Estimated by a model fitted to DFT

Within estimated DFT-r2SCAN, W migration by the interstitial mechanism in Al2O3 (C2/m) (θ-phase, charge +3) is found to have a migration barrier of 1.58 eV. Within ML-predicted DFT-HSE06, diffusion of interstitial calcium in rhombohedral TaLiO3 (2+ charge state) is found to have a migration barrier of 1.85 eV.